Estimates, from a fitted model

# ML-estimated thermal conductivity [W/(m K)]
P4/nmm NaAgS: 1.0
NaRbPbSe3: 0.57
PSbSnZn: 3.0
trigonal O0.1Se0.9 (P3221): 1.0
Cd0.73Sr0.27F2: 1.7
As2GeMn: 6.8
Ba0.4Ca0.6F2: 3.2
CuNi5Sb3: 29
BiCl2CuO: 0.79
Ga4S7Zn: 2.9
La2Sn: 3.1
Al0.895Mn0.105: 27
AgScSe2: 1.1
Bi3.4Ta0.6Si3O12: 2.0
LaCrSe2O: 2.0
Rb2Na3SiAs3: 0.9
AsDyO6S: 2.3
As7Co3Sn: 6.3
Zn0.07Ni0.93S: 11
LiY0.65Lu0.35F4: 4.3
Cu0.82Ag0.18: 280
ordered Al0.84In0.12Ga0.04Sb0.96As0.04: 7.3
CuS2Sn: 1.5
Cd3EuP3: 2.5